formula & symmetry & case & theory & remark & result \\
\hline
Ti host with Re solute at T = 600 K & - & - & ML-r²SCAN & - & grain boundary segregation free energy -0.4 eV \\
monoclinic calcium scandium fluoride CaScF5 & C2/c, No. 15 & fluorine interstitial (F_i) & ML-HSE06 & further charges may be stable & acceptor ionization energy (0/-) 2.0 eV \\
rhombohedral cadmium dibromide & R-3m, No. 166 & cadmium vacancy hopping, ion charge: 2, path: the easiest & ML-HSE06 on a learned potential's paths & - & activation energy for migration 0.8 eV \\
ZnFe2Br6 & P42/mnm & - & ML-r²SCAN+U and HSE06 & - & clamped-ion dielectric permittivity ε(∞) 4.0 \\
interface of Si0.6875Ge0.1875Sn0.125 with Si1−xGex (x = 0.59375) on Si(110) & - & - & ML-HSE06+SOC & this method failed a lab check & barrier height for electrons going from Si0.6875Ge0.1875Sn0.125 to Si0.40625Ge0.59375 0.3 eV \\
monoclinic potassium uranium titanium oxide KUTiO5 & C2/c, No. 15 & - & ML-r²SCAN+U & - & shear modulus of elasticity 35 GPa \\
(010)-oriented triclinic Ta2Se3S6 surface & P-1, No. 2 & from the bulk band edges & ML-r²SCAN+rVV10 & - & ionization potential 5.3 eV \\
R-3 CaSnO3(0001) on R-3m NaYS2(10-14) & - & - & ML-r²SCAN+rVV10 with HSE06 band edges & - & barrier height for holes going from CaSnO3 to NaYS2 -2.1 eV \\
orthorhombic BaGeSb2 & Cmcm, No. 63 & - & ML-HSE06 & - & estimated band gap 0.0 eV \\
Na(110) on Ti-ended CaTiO3(010) (orthorhombic perovskite structure) & - & - & ML-r²SCAN+rVV10 with HSE06 band edges & - & electron injection barrier -0.1 eV \\
spinel-type ZnAl2O4(001) with a Cu3Au(111) overlayer & - & - & ML-r²SCAN+rVV10 & this method failed a lab check & ideal work of separation (W_sep) 0.8 J/m^2 \\
monoclinic palladium gold antimonide Pd4AuSb & C2/m, No. 12 & palladium vacancy hopping, path: the easiest & ML-r²SCAN on a learned potential's paths & - & activation energy for migration 0.8 eV \\